A fitted model's guesses.

Calculations on antisite S on the Ga sublattice in V₃Ga₂S₆ (P3̄m1) with ML-r²SCAN with HSE06 band edges (remark: further charges may be stable) yield a trap level Et − Ev (+/0) of 0.25 eV.

Calculations on a La atom occupying a Sr lattice site in double perovskite MoZnSr₂O₆ (I4/m) with ML-HSE06 (remark: further charges may be stable) yield a trap level Et − Ev (+/0) of 3.12 eV.

Calculations on interstitial Sb in SbNbO4·H2O (P-1) with ML-HSE06 (remark: further charges may be stable) yield a trap level Et − Ev (+/0) of 2.81 eV.

With ML-HSE06, we obtain for a Cl atom occupying a Se lattice site in AgRbSe₄ (P2₁2₁2₁) (remark: further charges may be stable) a trap level Et − Ev (+/0) of 0.62 eV.

With ML-HSE06, we obtain for a Cl atom occupying a S lattice site in TlSbS₂ (thallium antimony sulfide) (C2/c) (remark: further charges may be stable) a trap level Et − Ev (+/0) of 1.35 eV.

Calculations on a F atom occupying a S lattice site in GaScSr₂S₅ (Cmc2₁) with ML-r²SCAN with HSE06 band edges (remark: further charges may be stable) yield a trap level Et − Ev (+/0) of 2.79 eV.

Calculations on a F atom occupying a Se lattice site in ordered GeTe₀.₅Se₀.₅ (R3m) with ML-r²SCAN+rVV10 with HSE06 band edges (remark: further charges may be stable) yield a trap level Et − Ev (+/0) of 0.13 eV.

Calculations on a Ni atom occupying a Cd lattice site in ordered Cd₀.₂Zn₀.₈O (I4̄m2) with ML-HSE06 (remark: further charges may be stable) yield a trap level Et − Ev (+/0) of 0.65 eV.